Q: What does ML-r²SCAN give for Sr2Po(OH)8 (P21/c)?
A: The bandgap (r2SCAN, SOC not included) is 3.8 eV.

Q: What does ML-r²SCAN give for C₂ClK₅N₄ (No. 130)?
A: The bandgap (r2SCAN, SOC not included) is 4.0 eV.

Task: estimate the ML-r²SCAN result for AlCa₂SbO₆ (No. 14).
Answer: bandgap (r2SCAN, SOC not included) 4.2 eV

Q: What does ML-r²SCAN give for ordered K₀.₅Li₀.₅SbSeS (No. 63)?
A: The bandgap (r2SCAN, SOC not included) is 0.9 eV.

Q: What does ML-r²SCAN give for RhInS₃ (No. 160)?
A: The bandgap (r2SCAN, SOC not included) is 1.1 eV.

Task: estimate the ML-r²SCAN result for K₂H₃PO₈Se (No. 64).
Answer: bandgap (r2SCAN, SOC not included) 5.1 eV

Task: estimate the ML-r²SCAN result for Fe₁₂Te₂SeO₉ (No. 186).
Answer: bandgap (r2SCAN, SOC not included) 0.4 eV

Task: estimate the ML-r²SCAN result for PdCdAgF₅ (No. 164).
Answer: bandgap (r2SCAN, SOC not included) 1.4 eV

Q: What does ML-r²SCAN give for SrSe₃ (No. 113)?
A: The bandgap (r2SCAN, SOC not included) is 1.3 eV.

Task: estimate the ML-r²SCAN result for Na5Gd4Si4O16F (I-4).
Answer: bandgap (r2SCAN, SOC not included) 5.1 eV

Q: What does ML-r²SCAN give for CaSrBaTeO₆ (No. 16)?
A: The bandgap (r2SCAN, SOC not included) is 4.1 eV.

Q: What does ML-r²SCAN give for S2AlGeAs (P21/m)?
A: The bandgap (r2SCAN, SOC not included) is 0.8 eV.

Task: estimate the ML-r²SCAN result for TeO₆S (No. 62).
Answer: bandgap (r2SCAN, SOC not included) 2.3 eV

Task: estimate the ML-r²SCAN result for HfNbO4 (C2/m).
Answer: bandgap (r2SCAN, SOC not included) 0.5 eV

Task: estimate the ML-r²SCAN result for BaAlSnH (P3m1).
Answer: bandgap (r2SCAN, SOC not included) 0.9 eV

Q: What does ML-r²SCAN give for Y₃NTe₃ (No. 12)?
A: The bandgap (r2SCAN, SOC not included) is 0.9 eV.